Machine-learning estimates, not calculations

## Ru (0001)/HfSi (210) stack
ML-estimated r2SCAN+rVV10 results
remark: this method has passed no lab check, and failed one on pairs that react
separation work: 4.24 J/m²

## Na (110)/Li₂O (111) stack
ML-estimated r2SCAN+rVV10 results
remark: this method failed a lab check: a work of adhesion's change between two substrates
separation work: 0.24 J/m²